Estimates for ideal, clean interfaces

ML-estimated r2SCAN+rVV10 run on film of WB2(0001) on CaMg2As2(0001) (remark: this method failed a lab check: work of separation) finished: separation work = 1.86 J/m2
ML-estimated r2SCAN+rVV10 run on film of NaI(100) on Ca4Al6O13(100) finished: separation work = 0.61 J/m2
ML-estimated r2SCAN+rVV10 run on Pm-3n W(100) on P213 CoSi(100) finished: separation work = 4.65 J/m2
ML-estimated r2SCAN+rVV10 run on film of YCo5(10-10) on NbC(100) finished: separation work = 3.32 J/m2
ML-estimated r2SCAN+rVV10 run on film of WC(10-11) on TiO2(100) [P42/mnm] (remark: this method failed a lab check: work of separation) finished: separation work = 2.21 J/m2
ML-estimated r2SCAN+rVV10 run on Ti(0001)–Si-terminated RuSi(111) interface (remark: this method has passed no lab check, and failed one on pairs that react) finished: ideal work of separation (W_sep) = 4.32 J/m2
ML-estimated r2SCAN+rVV10 run on film of SrCaGe(100) on Sm2O2S(0001) finished: separation work = 0.71 J/m2
ML-estimated r2SCAN+rVV10 run on P63/mmc AgCoO2(10-10) on R-3m CuAlO2(01-12) finished: separation work = 1.47 J/m2
ML-estimated r2SCAN+rVV10 run on film of MnPt(110) on Mo2C(101) finished: separation work = 3.67 J/m2
ML-estimated r2SCAN+rVV10 run on I4/m Hf5Te4(110) on Pm-3m SmRh(100) finished: separation work = 2.35 J/m2
ML-estimated r2SCAN+rVV10 run on film of Ta2B(001) on BaMg2Bi2(0001) (remark: this method failed a lab check: work of separation) finished: separation work = 1.77 J/m2
ML-estimated r2SCAN+rVV10 run on film of TiRu(111) on body-centered cubic W(110) finished: separation work = 4.95 J/m2